Machine-learning estimates, not calculations

NaN3(01-12) [R-3m]/BaO2(001) [I4/mmm] interface
functional: estimated r2SCAN+rVV10
interfacial work of separation: 0.38 J m-2

ZrSiS(001) [P4/nmm]/Bi2SiO5(100) [Cmc21] interface
functional: estimated r2SCAN+rVV10
remark: this method failed a lab check: work of separation
interfacial work of separation: 0.64 J m-2

ZrIr3(100) [Pm-3m]/LiGa(100) [Fd-3m] interface
functional: estimated r2SCAN+rVV10
interfacial work of separation: 3.95 J m-2

W(110) [Im-3m]/ZrW2(111) [Fd-3m] interface
functional: estimated r2SCAN+rVV10
interfacial work of separation: 6.36 J m-2

O-terminated PtCoO2(0001) (delafossite type)/K(110) interface
functional: estimated r2SCAN+rVV10
remark: this method has passed no lab check, and failed one on pairs that react
interfacial work of separation: 2.74 J m-2

NaMgF3(010) [Pnma]/Bi2GeO5(100) [Cmc21] interface
functional: estimated r2SCAN+rVV10
interfacial work of separation: 1.18 J m-2

TaIrTe4(001) [Pmn21]/Sb2Te2Se(0001) [R-3m] interface
functional: estimated r2SCAN+rVV10
remark: this method failed a lab check: work of separation
interfacial work of separation: 0.27 J m-2

SrMg(110) [Pm-3m]/Hf3Ge2(110) [P4/mbm] interface
functional: estimated r2SCAN+rVV10
interfacial work of separation: 2.38 J m-2

YB6(110) [Pm-3m]/Zn2SnO4(001) [Imma] [spinel (100)] interface
functional: estimated r2SCAN+rVV10
remark: this method failed a lab check: work of separation
interfacial work of separation: 2.5 J m-2

HoNiSb(110) [F-43m]/CuGaS2(110) [I-42d] interface
functional: estimated r2SCAN+rVV10
interfacial work of separation: 1.32 J m-2

LiZn(111) [Fd-3m]/K2PtS2(001) [Immm] interface
functional: estimated r2SCAN+rVV10
remark: this method failed a lab check: work of separation
interfacial work of separation: 0.68 J m-2

P4/mbm V3B2(110) on Pnma Sr2Si(001)
functional: estimated r2SCAN+rVV10
remark: this method failed a lab check: work of separation
interfacial work of separation: 2.45 J m-2

I4/mmm Y2BiO2(001) on R3m NiS(11-20)
functional: estimated r2SCAN+rVV10
interfacial work of separation: 3.04 J m-2

Cu3Sn(001) [Pmmn]/CuCl(100) [F-43m] interface
functional: estimated r2SCAN+rVV10
remark: this method failed a lab check: work of separation
interfacial work of separation: 0.97 J m-2

Rh(111) [Fm-3m]/VNi3(001) [I4/mmm] interface
functional: estimated r2SCAN+rVV10
interfacial work of separation: 5.71 J m-2

W(110) on YB2(10−11) (aluminium diboride structure)
functional: estimated r2SCAN+rVV10
remark: this method has passed no lab check, and failed one on pairs that react
interfacial work of separation: 3.52 J m-2

I41md NbP(001) on Fddd RuAl2(001)
functional: estimated r2SCAN+rVV10
remark: this method failed a lab check: work of separation
interfacial work of separation: 3.91 J m-2

Cu2HgSiTe4(001) [I-42m]/BaO(100) [Fm-3m] interface
functional: estimated r2SCAN+rVV10
interfacial work of separation: 0.63 J m-2

Ir2Si(001) [Pnma]/ScSi(111) [Cmcm] interface
functional: estimated r2SCAN+rVV10
interfacial work of separation: 4.01 J m-2

W(100) [Im-3m]/ZnSiAs2(110) [I-42d] interface
functional: estimated r2SCAN+rVV10
remark: this method failed a lab check: work of separation
interfacial work of separation: 3.33 J m-2

YTaO4(010) (M′-fergusonite type)/Ce(111) interface
functional: estimated r2SCAN+rVV10
remark: this method failed a lab check: a work of adhesion's change between two substrates
interfacial work of separation: 1.33 J m-2

I41md NbP(001) on Pmmn CrSBr(001)
functional: estimated r2SCAN+rVV10
remark: this method failed a lab check: work of separation
interfacial work of separation: 0.84 J m-2

Au(100) [Fm-3m]/Ca2AsI(10-14) [R-3m] interface
functional: estimated r2SCAN+rVV10
remark: this method failed a lab check: work of separation
interfacial work of separation: 1.31 J m-2

SrHfO3(001) (orthorhombic perovskite type)/Fe(110) interface
functional: estimated r2SCAN+rVV10
remark: this method failed a lab check: a work of adhesion's change between two substrates
interfacial work of separation: 1.7 J m-2

Ti5Si3(10-11) [P63/mcm]/NdPt2(110) [Fd-3m] interface
functional: estimated r2SCAN+rVV10
interfacial work of separation: 3.86 J m-2

TmIn3(110) [Pm-3m]/RbLaO2(0001) [R-3m] interface
functional: estimated r2SCAN+rVV10
remark: this method failed a lab check: work of separation
interfacial work of separation: 0.4 J m-2

P63mc AlN(11-20) on Fm-3m HfO2(110)
functional: estimated r2SCAN+rVV10
interfacial work of separation: 2 J m-2

LaPt2(111) [Fd-3m]/La2O2S(0001) [P-3m1] interface
functional: estimated r2SCAN+rVV10
remark: this method failed a lab check: work of separation
interfacial work of separation: 1.22 J m-2

Cu(111) [Fm-3m]/Sn(110) [I41/amd] interface
functional: estimated r2SCAN+rVV10
interfacial work of separation: 2.12 J m-2

KTaO3(110) (cubic perovskite type)/Re(0001) interface
functional: estimated r2SCAN+rVV10
remark: this method failed a lab check: a work of adhesion's change between two substrates
interfacial work of separation: 0.93 J m-2

In(101) [I4/mmm]/Au(100) [Fm-3m] interface
functional: estimated r2SCAN+rVV10
interfacial work of separation: 2.09 J m-2

AgCuS(001) [Cmcm]/TeO2(110) [P41212] interface
functional: estimated r2SCAN+rVV10
interfacial work of separation: 0.83 J m-2